Predictions of a model fitted to DFT for real and hypothetical materials (not simulated directly)

1. Mg2BeAg2PdS6 (Pmc2_1), temperature: 300: ML-r²SCAN isotope-pure κ$_{ph}$ at T = 300 K, averaged over directions (BTE, r2SCAN) 2.1 W m⁻¹ K⁻¹
2. Ba$_2$Ge$_3$O$_8$ (P2$_1$/c), temperature: 300: ML-r²SCAN isotope-pure κ$_{ph}$ at T = 300 K, averaged over directions (BTE, r2SCAN) 1.1 W m⁻¹ K⁻¹